Estimates, from a fitted model

# ML-estimated direct gap [eV]
GaNaRb2Se3, 3.03
VIrSb, 0.78
RbV2PSe10 (Pc, monoclinic), 1.33
Co2PtO4, 1.96
CsSrAsS4, 3.06
LiRbTe, 3.15
FeSn4P4, 0.62
Cd0.63Co0.37O, 1.86
Ti0.34Mg0.66N, 2.77
Cd4Nb2O9, 3.95
Ca4Ta2S9, 2.16
HVO2, 1.92
Pt(SiP)3, 1.82
HfNF, 3.85
Cs6K3Ce3ZrCl22, 3.40
LaHSe, 2.47